Estimates from a network trained on simulations:

Mo3Pt on amorphous SiO2
functional: ML-DFT (r2SCAN)
remark: a learned potential made the glass
unrelaxed work of separation: 1.34 J/m2

HfO$_{2}$/crystalline Zr$_{3}$MoC$_{4}$ interface
functional: ML-DFT (r2SCAN)
remark: a learned potential made the glass
unrelaxed work of separation: 1.80 J/m2